Estimates from a network trained on simulations for known or invented materials (not first-principles results)

crystal; functional; remark; VBO (first layer − the second layer) [eV]
NaNb0.75Ta0.25O3–LaSc0.5Al0.5O3 heterointerface grown on SrSnO3(001); an ML model of a dielectric-dependent hybrid with spin–orbit coupling; this method failed a lab check; 0.25
β-AlGaO3/β-Al1.5Ga0.5O3 on β-Al2O3(−201); an ML model of a dielectric-dependent hybrid with spin–orbit coupling; this method failed a lab check; 0.19
β-Ga1.5Al0.5O3–β-Al0.5In0.25Ga1.25O3 heterointerface grown on β-Al0.5Ga1.5O3(010); an ML model of a dielectric-dependent hybrid with spin–orbit coupling; this method failed a lab check; -0.05
Ca0.5Pb0.5Zr0.25Hf0.75O3–Sr0.5Pb0.5Zr0.75Ti0.25O3 heterointerface grown on Ba0.5Pb0.5SnO3(001); an ML model of a dielectric-dependent hybrid with spin–orbit coupling; this method failed a lab check; 0.14
β-Al0.75In0.5Ga0.75O3–β-Ga1.5Al0.5O3 heterointerface grown on β-In0.25Ga1.75O3(001); an ML model of a dielectric-dependent hybrid with spin–orbit coupling; this method failed a lab check; 0.00
SrSnO3–SrHfO3 heterointerface grown on KTaO3(001); an ML model of a dielectric-dependent hybrid with spin–orbit coupling; this method failed a lab check; -0.26
BaSnO3–KTaO3 heterointerface grown on SrHfO3(001); an ML model of a dielectric-dependent hybrid with spin–orbit coupling; this method failed a lab check; -0.46
PbZrO3–BaSn0.75Hf0.25O3 heterointerface grown on Ba0.5Pb0.5TiO3(001); an ML model of a dielectric-dependent hybrid with spin–orbit coupling; this method failed a lab check; 1.48